A fitted model's guesses for materials that may not exist:

[ML-r²SCAN+rVV10] HfO2-La2O3-ZrO2-Nb2O5 glass (23.8 mol% ZrO2, 18.1 mol% La2O3 and 6.9 mol% Nb2O5, balance HfO2) (remark: a learned potential made the glass): formation energy per atom (E_form) = -3.65 eV per atom
[ML-r²SCAN+rVV10] Sn0.85In0.15O1.925 glass (remark: a learned potential made the glass): density ρ = 6.63 g/cm³
[ML-HSE06] LiI (lithium iodide) (I4/mmm): ε_∞ = 3.80
[ML-r²SCAN+rVV10] Ge32S44Sb24 glass (remark: a learned potential made the glass): elastic modulus = 30.2 GPa
[ML-r²SCAN+rVV10] amorphous Zr52Al48 oxynitride with 44% N (remark: a learned potential made the glass): density ρ = 4.57 g/cm³
[ML-r2SCAN] crystalline Pt3Tl on amorphous HfO2 (remark: a learned potential made the glass; this method failed a lab check): Φ_m,eff = 5.01 eV
[ML-HSE06+SOC] Si0.34375Ge0.625Sn0.03125/Ge0.875Si0.125 interface, strained to InP (110) (remark: this method failed a lab check): barrier height for holes going from the first layer to the second layer = -0.11 eV
[ML-HSE06] RaBe2H6 (radium beryllium hydride) (C2/c): predicted band gap = 4.68 eV